Surrogate-model predictions

[ML-r2SCAN+rVV10] Cmcm Hf3AlN(001) on F-43m SiC(100) (remark: this method failed a lab check: work of separation): interfacial work of separation = 4.99 J m-2
[ML-r2SCAN+rVV10] YAg(100) [Pm3̄m] on a Ge(111) [Fd3̄m] substrate (remark: this method failed a lab check: work of separation): interfacial work of separation = 2.85 J m-2